Machine-learning estimates for possibly hypothetical materials (not first-principles results):

hexagonal ZrPd2 intermetallic in P6_222, (10-11) surface plane | ML-r²SCAN+rVV10 | work function 4.19 eV
Ta0.55Mg0.25Si0.2O2.025 glass | ML-r²SCAN with HSE06's shift (remark: a learned potential made the glass; this method failed a lab check) | estimated Tauc gap 4.94 eV
a-Hf2La2O7 deposited on MoS2 monolayer | ML-r²SCAN with hybrid band edges (remark: a learned potential made the glass; this method failed a lab check) | electron barrier 3.43 eV
(0 0 1) tetragonal Hg5Sb2Se4 surface in I4_1/amd | ML-r²SCAN+rVV10 | surface energy 0.31 J/m²
triclinic titanium oxide Ti19O30 in P1 | ML-r²SCAN+U | electron effective mass 16.0 electron masses
hexagonal Ag in P6_3/mmc, dilute Ba dopant | ML-DFT (r2SCAN) | heat of solution from its element 0.87 eV
orthorhombic AcHfPS2 in Pnma | ML-DFT (r2SCAN) | hole mass 0.61 m_e
monoclinic Sn2Pd3TeS6 in Pm, Sn–Te exchange defect, charge: 0 | ML-DFT (r2SCAN) | energy to exchange two nearby atoms 0.77 eV
trigonal TiTa2WReB4C3 in P3m1 | ML-DFT (r2SCAN) | estimated band gap 0.00 eV
crystalline NbW/a-ZrO2, with 7 interfacial O atoms per nm² | ML-DFT (r2SCAN) (remark: a learned potential made the glass) | unrelaxed work of separation 3.08 J/m²
monoclinic SbPO3 in P2_1/c | ML-r²SCAN+rVV10 | electron effective mass 1.25 electron masses
hexagonal CaMn6In intermetallic in P6_3/mmc, Mn–In exchange defect, charge: 0 | ML-DFT (r2SCAN) | energy to exchange two nearby atoms 0.68 eV
triclinic Al2La2Pt15 intermetallic in P-1, V(Pt) migration, path: the easiest | ML-r²SCAN on a learned potential's paths | migration barrier 1.48 eV
orthorhombic Mg2VO2(InO3) in Pbcm | ML-r²SCAN+U | hole mass 8.3 m_e
rhombohedral chromium molybdenum nitride CrMoN2 in R3m | ML-DFT (r2SCAN) | formation energy -0.60 eV per atom
tetragonal SmMg3Bi intermetallic in P4/nmm, neutral bismuth-site vacancy, Bi-rich | ML-DFT (r2SCAN) | formation energy 2.26 eV
La6Mg2N in Fm-3m, (100) surface | ML-r²SCAN+rVV10 | surface energy 0.87 J/m²
V3Ge on AlN(10-10) | ML-DFT (r2SCAN) | interface energy 2.37 J/m²
Pa-3 MgTe2(110) on Cc Ga2Se3(010) | ML-r²SCAN+rVV10 with HSE06 band edges | valence offset (film less substrate) 0.33 eV
monoclinic Ca2SiTe4 in C2/m | ML-HSE06 with spin-orbit coupling where it matters, averaged at 300 K, over all directions | mean hole mass in HSE06 0.66 mₑ
orthorhombic Zr2RhPd intermetallic in Pmc2_1, (0 1 1) surface plane | ML-DFT (r2SCAN) | surface energy 1.78 J/m²
Mg5Ga2 on InP(110) | ML-DFT (r2SCAN) | interface energy 0.05 J/m²
Ta0.52Al0.36Si0.07Sr0.05O2.03 glass | ML-hybrid DFT (HSE06) (remark: a learned potential made the glass) | estimated gap with tail states 4.89 eV
non-crystalline Co0.65Zr0.24Na0.11 | ML-DFT (r2SCAN) (remark: a learned potential made the glass) | density 6.99 g/cm³
monoclinic EuGeN in P2_1/m | ML-DFT (r2SCAN) | bulk modulus 74 GPa
ScIr on 4H-SiC(0001) | ML-DFT (r2SCAN) | interface energy 1.71 J/m²
NaSbO3/La0.5Y0.5ScO3 on SrTiO3(001) | an ML model of a dielectric-dependent hybrid + SOC (remark: this method failed a lab check) | hole barrier from the first layer into the second -0.91 eV
HfTa7V7WO40 in Cm, (110) surface | ML-DFT (r2SCAN) | ionization energy 8.19 eV
Zr5Hg4 in P63/mcm, (11-24) surface | ML-DFT (r2SCAN) | surface energy 1.48 J/m²
RuGa2 in Fddd, Mg on Ga's site, in the growth that favours it most | ML-r²SCAN with HSE06 band edges (remark: further charges may be stable) | formation energy with Fermi level in mid gap 0.04 eV
Si1−xGex (x = 0.90625)/Si1−xGex (x = 0.8125) on a (001) Si0.75Ge0.25 substrate | ML-HSE06 + SOC (remark: this method failed a lab check) | electron barrier from the first layer into the second -0.04 eV
trigonal Rh6AuAl5 intermetallic in P-3m1, (11-20) surface plane | ML-BEEF-vdW, on RPBE's structures | adsorption energy of OOH by BEEF-vdW 2.97 eV